Machine-learning estimates, not calculations

Formula & Theory & Remark & Work of separation [J/m²] \\
\hline
P6/mmm LaGa2(0001) on Pm-3m HoTl(110) & estimated r²SCAN+rVV10 & - & 2.2 \\
bcc V(100)/cubic YZn(100) & estimated r²SCAN+rVV10 & - & 3.3 \\
fcc Pd(110)/orthorhombic BaSiN$_{2}$(010) & estimated r²SCAN+rVV10 & this method failed a lab check: work of separation & 1.2 \\
Fm-3m Ba2MgWO6(100) on Pbca ZnSb(100) & estimated r²SCAN+rVV10 & - & 0.6 \\